Approximate values from a learned model for known or invented materials (not calculations).

With ML-DFT (r2SCAN), we obtain for Sr3Au4Ag2Zn2 [P-3m1] a largest principal plasma frequency of 5.11 eV.
With ML-DFT (r2SCAN), we obtain for monoclinic ScHf3C4 [P2/c, No. 13] a largest principal plasma frequency of 5.09 eV.
Calculations on Ca4Ni3 [R-3m] with ML-DFT (r2SCAN) yield a largest principal plasma frequency of 2.68 eV.
Calculations on monoclinic Ca3YMg [C2/m, No. 12] with ML-DFT (r2SCAN) yield a largest principal plasma frequency of 2.29 eV.
With ML-r²SCAN+rVV10, we obtain for tetragonal SrMoNiP2 [I-4m2, No. 119] a largest principal plasma frequency of 3.06 eV.
Calculations on monoclinic NiAu4Pt [C2/m, No. 12] with ML-DFT (r2SCAN) yield a largest principal plasma frequency of 5.60 eV.
Calculations on orthorhombic NbPd2Al3 [Pmc2_1, No. 26] with ML-DFT (r2SCAN) yield a largest principal plasma frequency of 4.11 eV.
With ML-DFT (r2SCAN), we obtain for LaY2CSb [P4/mmm] a largest principal plasma frequency of 4.41 eV.
With ML-DFT (r2SCAN), we obtain for tetragonal GdRh2Si2 [I4/mmm, No. 139] a largest principal plasma frequency of 4.64 eV.
Calculations on orthorhombic TiNiP [Pnma, No. 62] with ML-DFT (r2SCAN) yield a largest principal plasma frequency of 2.70 eV.
With ML-DFT (r2SCAN), we obtain for orthorhombic Ag2SbTe3 [Immm, No. 71] a largest principal plasma frequency of 5.18 eV.
With ML-DFT (r2SCAN), we obtain for orthorhombic Y3Rh2Al9 [Immm, No. 71] a largest principal plasma frequency of 3.31 eV.
With ML-DFT (r2SCAN), we obtain for tetragonal Y2IrPd [P4/mmm, No. 123] a largest principal plasma frequency of 6.00 eV.
With ML-DFT (r2SCAN), we obtain for trigonal Ba5Ga3Ge3Au4 [P3m1, No. 156] a largest principal plasma frequency of 3.30 eV.
Calculations on orthorhombic Y6RhPt5 [Immm, No. 71] with ML-DFT (r2SCAN) yield a largest principal plasma frequency of 6.16 eV.
Calculations on tetragonal Y2Pd4AgGe3 [P-4m2, No. 115] with ML-DFT (r2SCAN) yield a largest principal plasma frequency of 5.00 eV.